# Surrogate-model predictions (not calculations)

[ML-r2SCAN+rVV10] GaPS2Se2 (P1): hole density-of-states effective mass = 1.18 m₀
[ML-r²SCAN] CsNaO3Pb (Cmcm): hole density-of-states effective mass = 7.6 m₀
[ML-r2SCAN+rVV10] AgCl6Rb2Yb (P-3m1): hole density-of-states effective mass = 6.2 m₀
[ML-r2SCAN+rVV10] AgCl4NaSr (Imma): hole density-of-states effective mass = 5.5 m₀
[ML-r²SCAN] Cu4O9P2 (P-1): hole density-of-states effective mass = 10.6 m₀
[ML-r2SCAN+rVV10] Cs5RbF6 (C2/m): hole density-of-states effective mass = 10.3 m₀
[ML-r²SCAN] GeO6PdS (C2/c): hole density-of-states effective mass = 10.5 m₀
[ML-r²SCAN] AtK2O6Rb3 (C2/m): hole density-of-states effective mass = 16.9 m₀